Surrogate-model predictions

When tetragonal Ta4N5(100)/hexagonal Zr5Al3C(0001) is calculated with estimated r²SCAN+rVV10, the work of separation per unit area is 3.17 J/m².
When B2 TiRe(100)/fcc lead(111) is calculated with estimated r²SCAN+rVV10, the work of separation per unit area is 2.78 J/m².
We ran estimated r²SCAN+rVV10 on rock-salt terbium monotelluride (100)/MoSi2-type TaNi2(112) and found that its work of separation per unit area is 2.47 J/m².
When cobalt aluminide (110) deposited on quartz-type germanium dioxide (0001) is calculated with estimated r²SCAN+rVV10 (remark: this method failed a lab check: a work of adhesion's change between two substrates), the interface separation energy is 0.41 J/m².
When I4/mcm Mo5Si3(100) on P6/mmm MgB2(10-10) is calculated with estimated r²SCAN+rVV10, the work of separation per unit area is 5.01 J/m².
We ran estimated r²SCAN+rVV10 on tungsten(110) deposited on molybdenum monoboride (112) (remark: this method has passed no lab check, and failed one on pairs that react) and found that its interface separation energy is 5.16 J/m².
When cubic LaMg(100)/anti-Ruddlesden-Popper Ca4P2O(001) is calculated with estimated r²SCAN+rVV10 (remark: this method failed a lab check: work of separation), the work of separation per unit area is 0.94 J/m².
When gold(111) deposited on vanadium carbide (110) is calculated with estimated r²SCAN+rVV10 (remark: this method has passed no lab check, and failed one on pairs that react), the interface separation energy is 2.66 J/m².